ML estimates for known or invented materials (not calculations)

Q: What does ML-DFT (r2SCAN) give for a-Fe44Cu24B23P9 (remark: a learned potential made the glass)?
A: The mass density ρm is 7.18 g/cm3.

Q: What does ML-r2SCAN+rVV10 give for melt-quenched amorphous Al0.41La0.4B0.09Y0.1O1.054N0.297 (remark: a learned potential made the glass)?
A: The mass density ρm is 4.85 g/cm3.

Q: What does ML-r2SCAN+rVV10 give for melt-quenched amorphous (ZnO)0.765(Ga2O3)0.16(In2O3)0.074 (remark: a learned potential made the glass)?
A: The mass density ρm is 5.62 g/cm3.

Task: estimate the ML-r2SCAN+rVV10 result for melt-quenched amorphous (TeO2)0.703(Y2O3)0.212(ZrO2)0.085 (remark: a learned potential made the glass).
Answer: mass density ρm 5.34 g/cm3

Q: What does ML-DFT (r2SCAN) give for a-Ti52Al30Nb18 (remark: a learned potential made the glass)?
A: The mass density ρm is 4.88 g/cm3.

Task: estimate the ML-r2SCAN+rVV10 result for melt-quenched amorphous Na3Te74S23 (remark: a learned potential made the glass).
Answer: mass density ρm 5.13 g/cm3

Task: estimate the ML-r2SCAN+rVV10 result for melt-quenched amorphous (WO3)0.765(Sc2O3)0.235 (remark: a learned potential made the glass).
Answer: mass density ρm 5.33 g/cm3

Q: What does ML-r2SCAN+rVV10 give for melt-quenched amorphous (SiO2)0.772(ZnO)0.169(Lu2O3)0.058 (remark: a learned potential made the glass)?
A: The mass density ρm is 3.33 g/cm3.

Q: What does ML-r2SCAN+rVV10 give for melt-quenched amorphous (Ta2O5)0.6(Bi2O3)0.4 (remark: a learned potential made the glass)?
A: The mass density ρm is 8.21 g/cm3.

Task: estimate the ML-r2SCAN+rVV10 result for melt-quenched amorphous Ge38Sb9P9Te44 (remark: a learned potential made the glass).
Answer: mass density ρm 5.41 g/cm3

Task: estimate the ML-r2SCAN+rVV10 result for melt-quenched amorphous Ge46Sb54 (remark: a learned potential made the glass).
Answer: mass density ρm 5.80 g/cm3

Task: estimate the ML-DFT (r2SCAN) result for melt-quenched amorphous Co15B9O76 (remark: a learned potential made the glass).
Answer: mass density ρm 3.79 g/cm3

Q: What does ML-r2SCAN+rVV10 give for amorphous Hf46Al35Si19 oxide (remark: a learned potential made the glass)?
A: The mass density ρm is 6.20 g/cm3.

Q: What does ML-r2SCAN+rVV10 give for amorphous Si77Na23 oxide (remark: a learned potential made the glass)?
A: The mass density ρm is 2.29 g/cm3.

Q: What does ML-r2SCAN+rVV10 give for melt-quenched amorphous (Nb2O5)0.429(SiO2)0.571 (remark: a learned potential made the glass)?
A: The mass density ρm is 3.37 g/cm3.

Q: What does ML-r2SCAN+rVV10 give for melt-quenched amorphous (Y2O3)0.439(SiO2)0.374(ZnO)0.187 (remark: a learned potential made the glass)?
A: The mass density ρm is 4.60 g/cm3.

Task: estimate the ML-r2SCAN+rVV10 result for 84.8SiO2–10.5TiO2–4.7Al2O3 glass (mol%) (remark: a learned potential made the glass).
Answer: mass density ρm 2.34 g/cm3

Q: What does ML-r2SCAN+rVV10 give for melt-quenched amorphous (TeO2)0.506(BaO)0.345(Na2O)0.149 (remark: a learned potential made the glass)?
A: The mass density ρm is 4.95 g/cm3.

Q: What does ML-r2SCAN+rVV10 give for melt-quenched amorphous (ZnO)0.726(Na2O)0.153(P2O5)0.121 (remark: a learned potential made the glass)?
A: The mass density ρm is 4.13 g/cm3.

Task: estimate the ML-r2SCAN+rVV10 result for melt-quenched amorphous (La2O3)0.235(ZnO)0.432(TeO2)0.333 (remark: a learned potential made the glass).
Answer: mass density ρm 5.84 g/cm3

Q: What does ML-DFT (r2SCAN) give for a-Fe65Ti15Mo10B10 (remark: a learned potential made the glass)?
A: The mass density ρm is 7.27 g/cm3.

Task: estimate the ML-r2SCAN+rVV10 result for melt-quenched amorphous Ge15Si61As18S6 (remark: a learned potential made the glass).
Answer: mass density ρm 3.69 g/cm3

Task: estimate the ML-r2SCAN+rVV10 result for melt-quenched amorphous Al0.54Si0.46O0.865N0.577 (remark: a learned potential made the glass).
Answer: mass density ρm 2.96 g/cm3

Task: estimate the ML-r2SCAN+rVV10 result for amorphous Ag54Zn29W17 oxide (remark: a learned potential made the glass).
Answer: mass density ρm 7.16 g/cm3

Task: estimate the ML-r2SCAN+rVV10 result for melt-quenched amorphous (HfO2)0.74(SrO)0.13(SiO2)0.13 (remark: a learned potential made the glass).
Answer: mass density ρm 7.83 g/cm3

Q: What does ML-DFT (r2SCAN) give for a-Ta41Mo34Lu25 (remark: a learned potential made the glass)?
A: The mass density ρm is 12.89 g/cm3.

Task: estimate the ML-r2SCAN+rVV10 result for melt-quenched amorphous (Al2O3)0.333(SiO2)0.413(TiO2)0.253 (remark: a learned potential made the glass).
Answer: mass density ρm 2.96 g/cm3

Q: What does ML-r2SCAN+rVV10 give for melt-quenched amorphous Hf26Ga18Sb28S28 (remark: a learned potential made the glass)?
A: The mass density ρm is 7.42 g/cm3.

Task: estimate the ML-DFT (r2SCAN) result for a-Fe77Nb9P14 (remark: a learned potential made the glass).
Answer: mass density ρm 7.42 g/cm3

Task: estimate the ML-r2SCAN+rVV10 result for melt-quenched amorphous Al26As49Te25 (remark: a learned potential made the glass).
Answer: mass density ρm 4.71 g/cm3

Task: estimate the ML-r2SCAN+rVV10 result for amorphous Sn58W17In14Zn11 oxide (remark: a learned potential made the glass).
Answer: mass density ρm 6.62 g/cm3

Task: estimate the ML-r2SCAN+rVV10 result for melt-quenched amorphous Pb26Sb8Te53Se13 (remark: a learned potential made the glass).
Answer: mass density ρm 6.43 g/cm3